Estimated by a model fitted to DFT

| formula | space group | system | method | remark | result |
|---|---|---|---|---|---|
| ferroelectric orthorhombic hafnium oxide | - | defect pair of interstitial Co and interstitial Mn (Co_i–Mn_i) | ML-predicted HSE06 | - | binding energy of the complex for (Co_i-Mn_i)[2−] formed from Co_i[−] + Mn_i[−] (positive if bound) 0.55 eV |
| 4H-silicon carbide | P6_3mc, #186 | defect pair of antisite C on the Si sublattice and interstitial Cu (C_Si–Cu_i) | ML-predicted HSE06 | shallow levels aren't counted | (0/−) charge transition level above the VBM 2.71 eV |